Estimated by a model fitted to DFT

When zinc selenide (110) (F-43m) on top of copper indium sulfide (101) (I-42d) is calculated with surrogate r2SCAN+rVV10, the work of interfacial separation is 0.41 J/m^2.
We ran surrogate r2SCAN+rVV10 on nickel ditelluride (0001) (P-3m1) on top of dimolybdenum nitride (101) (I4₁/amd) and found that its work of interfacial separation is 2.52 J/m^2.
We ran surrogate r2SCAN+rVV10 on P63/mcm Zr5Al3C(10-10) on I4/mmm WSi2(001) and found that its work of interfacial separation is 3.52 J/m^2.
We ran surrogate r2SCAN+rVV10 on BaMoO₃(100) (Pm-3m) on top of hafnium(10-11) (P6₃/mmc) and found that its work of interfacial separation is 3.68 J/m^2.
We ran surrogate r2SCAN+rVV10 on Fm-3m Al(111) on P63/mmc MnBi(10-10) and found that its work of interfacial separation is 1.06 J/m^2.
We ran surrogate r2SCAN+rVV10 on iron palladium (001) (P4/mmm) on top of zirconium dodecaboride (100) (Fm-3m) and found that its work of interfacial separation is 5.56 J/m^2.
We ran surrogate r2SCAN+rVV10 on copper diselenide (001) (Pnnm) on top of Ni₅Ge₃(100) (C2) and found that its work of interfacial separation is 2.17 J/m^2.
When ZnPtF₆(01-12) (R-3) on top of NaScO₂(0001) (R-3m) is calculated with surrogate r2SCAN+rVV10, the work of interfacial separation is 1.01 J/m^2.
We ran surrogate r2SCAN+rVV10 on ruthenium(10-10) (P6₃/mmc) on top of tantalum monoboride (111) (Cmcm) and found that its work of interfacial separation is 5.48 J/m^2.
When Fm-3m LaH2(111) on I4/mmm ZrH2(112) is calculated with surrogate r2SCAN+rVV10, the work of interfacial separation is 1.72 J/m^2.
We ran surrogate r2SCAN+rVV10 on P-3m1 SiTe2(01-11) on R-3m RbLaO2(10-14) (remark: this method failed a lab check: work of separation) and found that its work of interfacial separation is 0.51 J/m^2.
We ran surrogate r2SCAN+rVV10 on Sc₃InN(110) (Pm-3m) on top of LaMg₃(111) (Fm-3m) and found that its work of interfacial separation is 2.1 J/m^2.
We ran surrogate r2SCAN+rVV10 on the rhodium(111)–TiAl-terminated antiperovskite-type Ti₃AlC(001) interface (remark: this method has passed no lab check, and failed one on pairs that react) and found that its work of separation (WoS) is 4.83 J/m^2.
When Pmn21 Ag3PSe4(010) on R-3m KYS2(0001) is calculated with surrogate r2SCAN+rVV10, the work of interfacial separation is 0.38 J/m^2.
We ran surrogate r2SCAN+rVV10 on YbIn(110) (Pm-3m) on top of platinum silicide (101) (Pnma) and found that its work of interfacial separation is 2.82 J/m^2.
When nickel monoaluminide (110) (Pm-3m) on top of sodium pentasulfide (110) (Pnma) is calculated with surrogate r2SCAN+rVV10 (remark: this method failed a lab check: work of separation), the work of interfacial separation is 1.2 J/m^2.
When titanium dioxide (101) (P4₂/mnm) on top of barium metasilicate (001) (P2₁2₁2₁) is calculated with surrogate r2SCAN+rVV10, the work of interfacial separation is 1.14 J/m^2.
When carbon(0001) (P6₃/mmc) on top of Nb₅B₆(010) (Cmmm) is calculated with surrogate r2SCAN+rVV10, the work of interfacial separation is 1.6 J/m^2.
When Sb₂Te(0001) (P-3m1) on top of rhodium(110) (Fm-3m) is calculated with surrogate r2SCAN+rVV10, the work of interfacial separation is 2.87 J/m^2.
We ran surrogate r2SCAN+rVV10 on TiRe(110) (Pm-3m) on top of TiW(110) (Fd-3m) [bcc (110)] and found that its work of interfacial separation is 6.41 J/m^2.
We ran surrogate r2SCAN+rVV10 on CoPt(101) (P4/mmm) on top of Hf₅Ge₃(0001) (P6₃/mcm) and found that its work of interfacial separation is 3.57 J/m^2.
We ran surrogate r2SCAN+rVV10 on Fm-3m Cu(110) on P63/mmc Zr(0001) and found that its work of interfacial separation is 3.59 J/m^2.
When yttrium nitride (100) (Fm-3m) on top of germanium nitride (10-10) (P31c) is calculated with surrogate r2SCAN+rVV10, the work of interfacial separation is 1.77 J/m^2.
We ran surrogate r2SCAN+rVV10 on Mo₃Ga(111) (Pm-3n) on top of MgAu(111) (Pm-3m) and found that its work of interfacial separation is 2.96 J/m^2.
We ran surrogate r2SCAN+rVV10 on TaRu(101) (P4/mmm) on top of neodymium oxyselenide (01-11) (P-3m1) (remark: this method failed a lab check: work of separation) and found that its work of interfacial separation is 1.75 J/m^2.
When I4/mmm WSi2(001) on Pm-3m LaZn(100) is calculated with surrogate r2SCAN+rVV10, the work of interfacial separation is 3.34 J/m^2.
When R-3m GaGeTe(0001) on Fm-3m MgS(100) is calculated with surrogate r2SCAN+rVV10, the work of interfacial separation is 0.29 J/m^2.
When Pm-3m LaSn3(111) on I4/mcm Co2B(101) is calculated with surrogate r2SCAN+rVV10, the work of interfacial separation is 2.78 J/m^2.
When Pm-3m SrMg(110) on P-4m2 InGaP2(100) [zincblende (110)] is calculated with surrogate r2SCAN+rVV10 (remark: this method failed a lab check: work of separation), the work of interfacial separation is 1.97 J/m^2.
We ran surrogate r2SCAN+rVV10 on thallium(10-10) (P6₃/mmc) on top of Cr₅B₃(001) (I4/mcm) and found that its work of interfacial separation is 2.28 J/m^2.
When Zr₂Se(010) (Pnnm) on top of lanthanum oxyselenide (0001) (P-3m1) is calculated with surrogate r2SCAN+rVV10 (remark: this method failed a lab check: work of separation), the work of interfacial separation is 1.44 J/m^2.
When Hf₂Te(001) (C2/m) on top of Pd₁₆S₇(110) (I-43m) is calculated with surrogate r2SCAN+rVV10, the work of interfacial separation is 2.3 J/m^2.